ML-r²SCAN predicts that yttrium titanium ruthenium telluride (Y3Ti3RuTe2) (P-62m, #189) has a mass density of 6.2 g/cm³.
ML-r²SCAN predicts that InBe2BSbN5 (P-1, #2) (at T = 300 K) has a lattice part of the thermal conductivity along c of 17 W m-1 K-1.